## C9H14O6 in No. 4, temp. 300 K
ML-r2SCAN+rVV10 results
κ_lat without phonon-isotope scattering: 1.27 W m-1 K-1

## CoNbO4 in No. 12, temp. 300 K
ML-r2SCAN+U results
κ_lat without phonon-isotope scattering: 28.3 W m-1 K-1

## ScVO2Br2 in Pmm2, at 300 K
ML-r2SCAN+U results
κ_lat without phonon-isotope scattering: 7.9 W m-1 K-1

## ordered SrZn3As2Se0.25S0.75 in No. 8, temp. 300 K
ML-r2SCAN+rVV10 results
κ_lat without phonon-isotope scattering: 1.91 W m-1 K-1

## ordered GeSe0.5S0.5 in No. 14, temperature: 300
ML-r2SCAN+rVV10 results
isotopically pure average lattice thermal conductivity at room temperature (r2SCAN, BTE): 3.8 W m-1 K-1

## RbGdAs4O12 in No. 15, temp. 300 K
ML-r²SCAN results
κ_lat without phonon-isotope scattering: 1.18 W m-1 K-1

## fergusonite-type neodymium orthotantalate, temp. 300 K
ML-r²SCAN results
κ_lat without phonon-isotope scattering: 4.5 W m-1 K-1

## Ho2SeO2 in No. 70, temperature: 300
ML-r²SCAN results
isotopically pure average lattice thermal conductivity at room temperature (r2SCAN, BTE): 7.1 W m-1 K-1

## Ac2OSe2 in No. 62, temperature: 300
ML-r²SCAN results
isotopically pure average lattice thermal conductivity at room temperature (r2SCAN, BTE): 2.05 W m-1 K-1

## Ba12As2P8Rh in No. 2, temp. 300 K
ML-r²SCAN results
κ_lat without phonon-isotope scattering: 0.92 W m-1 K-1

## Ca3SbLuO3 in No. 194
ML-r²SCAN results
isotopically pure average lattice thermal conductivity at room temperature (r2SCAN, BTE): 3.16 W m-1 K-1

## SiMo3S8 in No. 187, temp. 300 K
ML-r2SCAN+rVV10 results
κ_lat without phonon-isotope scattering: 59 W m-1 K-1

## Na6NiCl8 in No. 225, temp. 300 K
ML-r2SCAN+U+rVV10 results
κ_lat without phonon-isotope scattering: 1.79 W m-1 K-1

## Li3Al3Pd3S4O8 in No. 82, temp. 300 K
ML-r²SCAN results
κ_lat without phonon-isotope scattering: 7.0 W m-1 K-1

## In6O7 in No. 11, temp. 300 K
ML-r2SCAN+rVV10 results
κ_lat without phonon-isotope scattering: 2.10 W m-1 K-1

## CuBe2AlTe4 in No. 121
ML-r²SCAN results
isotopically pure average lattice thermal conductivity at room temperature (r2SCAN, BTE): 21.5 W m-1 K-1

## Hf6Zn6O17 in No. 25, temp. 300 K
ML-r²SCAN results
κ_lat without phonon-isotope scattering: 3.6 W m-1 K-1

## Bi2ZrSnS6 in No. 8
ML-r2SCAN+rVV10 results
isotopically pure average lattice thermal conductivity at room temperature (r2SCAN, BTE): 1.28 W m-1 K-1

## TiAsPSe6 in P63mc, temperature: 300
ML-r²SCAN results
isotopically pure average lattice thermal conductivity at room temperature (r2SCAN, BTE): 1.47 W m-1 K-1

## AgZn2AlTe4 in No. 121, temperature: 300
ML-r2SCAN+rVV10 results
isotopically pure average lattice thermal conductivity at room temperature (r2SCAN, BTE): 4.3 W m-1 K-1

## Mg6Sn5O16 in No. 65, temp. 300 K
ML-r²SCAN results
κ_lat without phonon-isotope scattering: 10.2 W m-1 K-1

## TaMnRhAl in No. 216, temp. 300 K
ML-r²SCAN results
κ_lat without phonon-isotope scattering: 29.3 W m-1 K-1

## Ba3La3CdCu2I9 in No. 63, temp. 300 K
ML-r2SCAN+rVV10 results
κ_lat without phonon-isotope scattering: 0.61 W m-1 K-1

## SrAl2Cd2Ni2Se8 in No. 36, temp. 300 K
ML-r²SCAN results
κ_lat without phonon-isotope scattering: 0.78 W m-1 K-1

## Na2BeGeSe4 in No. 82, temp. 300 K
ML-r²SCAN results
κ_lat without phonon-isotope scattering: 0.95 W m-1 K-1

## wurtzite-stannite copper cadmium tin sulphide, temp. 300 K
ML-r²SCAN results
κ_lat without phonon-isotope scattering: 5.6 W m-1 K-1

## BaMgSe2 in No. 59, temp. 300 K
ML-r2SCAN+rVV10 results
κ_lat without phonon-isotope scattering: 2.33 W m-1 K-1

## CsNaMn2S3 in No. 15
ML-r²SCAN results
isotopically pure average lattice thermal conductivity at room temperature (r2SCAN, BTE): 1.29 W m-1 K-1

## NaSmMo2O8 in I-4, temperature: 300
ML-r²SCAN results
isotopically pure average lattice thermal conductivity at room temperature (r2SCAN, BTE): 2.53 W m-1 K-1

## Na2ZnTeS in P3m1
ML-r²SCAN results
isotopically pure average lattice thermal conductivity at room temperature (r2SCAN, BTE): 1.48 W m-1 K-1

## CaTiS3 (calcium titanium sulfide) in No. 62
ML-r2SCAN+rVV10 results
isotopically pure average lattice thermal conductivity at room temperature (r2SCAN, BTE): 2.07 W m-1 K-1

## SrSc12S19 in P63/mmc, temperature: 300
ML-r2SCAN+rVV10 results
isotopically pure average lattice thermal conductivity at room temperature (r2SCAN, BTE): 1.86 W m-1 K-1